Estimated by a model fitted to DFT

At the surrogate r2SCAN+rVV10 level, P63/mmc Nb2AlC(0001) on P63mc GaN(0001)A (remark: this method failed a lab check: work of separation) shows a work of separation per unit area of 4.6 J/m^2.

According to surrogate r2SCAN+rVV10, cubic Mo3Ge(100)/CrB-type TaB(010) has a work of separation per unit area of 5.19 J/m^2.

At the surrogate r2SCAN+rVV10 level, hexagonal Be(0001)/SiO2(101) [P4_12_12] (remark: this method failed a lab check: work of separation) shows a work of separation per unit area of 2.19 J/m^2.

According to surrogate r2SCAN+rVV10, Fm-3m LiF(100) on I-4 InPS4(100) has a work of separation per unit area of 0.16 J/m^2.

At the surrogate r2SCAN+rVV10 level, C2/m Nb2Se(001) on R-3m Ge4As2Te7(0001) (remark: this method failed a lab check: work of separation) shows a work of separation per unit area of 0.59 J/m^2.

According to surrogate r2SCAN+rVV10, tetragonal MoSi2(101)/triclinic HfZrO4(001) [baddeleyite (001)] (remark: this method failed a lab check: work of separation) has a work of separation per unit area of 1.4 J/m^2.

According to surrogate r2SCAN+rVV10, cubic LaSn3(110)/cubic TaIr3(110) has a work of separation per unit area of 3.66 J/m^2.

According to surrogate r2SCAN+rVV10, Pt(111) on V-terminated SrVO3(001) (cubic perovskite type) (remark: this method has passed no lab check, and failed one on pairs that react) has an interface separation energy of 1.6 J/m^2.